Every entry in this file is a machine-learned estimate of what the listed functional would return, not a calculated or measured result. Some random noise has been added.

We consider the nearest-neighbour configuration of the O_Mo substitutional defect and a single tungsten atom replacing Te in molybdenum ditelluride monolayer (remark: all defects neutral), for which the ML-estimated hybrid DFT (HSE06) pair binding energy is 2.51 eV.
Property: pairing energy (neutral defects, positive if bound); system: Ti on Si's site next to interstitial Mn in diamond cubic Si (Fd-3m); ML-estimated hybrid DFT (HSE06) value: 2.1 eV.
In this work, the segregation energy per dopant atom for aluminum at a site normally held by Si at the titanium disilicide (C54)/SiGe(110) interface (remark: an idealized interface) at the ML-estimated DFT (r2SCAN) level is -0.78 eV.
Applied to interstitial niobium held at the Se2V complex in germanium, ML-estimated hybrid DFT (HSE06) gives the trapping energy (energy released when the neutral cluster binds one more neutral interstitial) as 2.19 eV.
Based on ML-estimated hybrid DFT (HSE06), the binding energy (positive if they attract) (between neutral defects) for a selenium substitutional next to silver in an interstitial position (Se_{Si}–Ag_{i}) in diamond cubic Si (Fd-3m) is estimated at about 0.61 eV.
System: a defect pair of an O interstitial and a Re substitutional in elemental silicon-I; functional: ML-estimated hybrid DFT (HSE06); binding energy of the complex (neutral defects, positive if bound): 0.23 eV.
Our ML-estimated DFT (r2SCAN) estimate of the interface segregation energy (lowest-energy interface site minus semiconductor bulk site) for one oxygen atom in an interstitial position at the SiGe<sub>3</sub>(001) face beneath a layer of amorphous Y<sub>0.8</sub>Ta<sub>0.2</sub>O<sub>1.7</sub> (remark: an idealized interface; a learned potential made the glass) is -1.0 eV.
With ML-estimated DFT (r2SCAN), the segregation energy per dopant atom for a single niobium interstitial at the junction of Hf<sub>5</sub>Ge<sub>3</sub> (Mn5Si3 type) and silicon(111) (remark: an idealized interface) is -2.8 eV.
Method: ML-estimated DFT (r2SCAN); property: interface segregation energy; structure: an interface between HfGa<sub>3</sub> and silicon(110) containing an interstitial vanadium atom (remark: an idealized interface); value: about -1.52 eV.
For a system consisting of interstitial Ag next to interstitial O in 3C-SiC (F-43m), the ML-estimated hybrid DFT (HSE06) binding energy Eb (neutral pair from neutral constituents, > 0 is attractive) is about 2.04 eV.
The ML-estimated hybrid DFT (HSE06) number for the binding energy (positive if they attract) (between neutral defects) of a defect pair of a Cu interstitial defect and a vacant Al site in B3 aluminium arsenide is 4.1 eV.
The binding energy (positive if they attract) (between neutral defects) that ML-estimated hybrid DFT (HSE06) assigns to the vacancy–Bi complex (VO–BiO) in tetragonal SnO is about 1.62 eV.
For a single beryllium atom replacing Si at the junction of cobalt disilicide and silicon(110) (remark: an idealized interface), the ML-estimated DFT (r2SCAN) dopant segregation energy (best interface site relative to the semiconductor interior, negative if the interface is preferred) is about -1.7 eV.
The ML-estimated hybrid DFT (HSE06) prediction for the binding energy (neutral defects, > 0 is attractive) of the Y-Sc pair (Y(Si)–Sc(i)) in zinc-blende SiGe (long-range-ordered alloy) is about 2.70 eV.
Result for a single zirconium interstitial located at the silicon(100)/Pd<sub>5</sub>B<sub>2</sub> (relaxed from COD 1525620) boundary (remark: an idealized interface), ML-estimated DFT (r2SCAN) level, segregation energy (minimum dopant energy over interface sites minus its energy within the semiconductor): -2.8 eV.
ML-estimated DFT (r2SCAN) puts the relaxed work of separation (impurity left on the energetically preferred surface) for the zinc(0001)/molybdenum disilicide (110) stack with hydrogen impurities at 1.4e15 cm⁻² between the layers (remark: not checked against measurements) at 0.6 J/m2.
The predicted pairing energy (neutral pair from neutral constituents, > 0 is attractive) for Nb on Ge's site next to interstitial O in diamond-cubic Ge (Fd-3m), using ML-estimated hybrid DFT (HSE06), is 1.9 eV.
